Surrogate-model predictions

| formula | theory | remark | ideal work of separation (W_sep) [J/m^2] |
|---|---|---|---|
| LaCuO₃(101̄4)/AlInP₂(100) [zincblende (110)] junction | ML-predicted r2SCAN+rVV10 | this method failed a lab check: work of separation | 3 |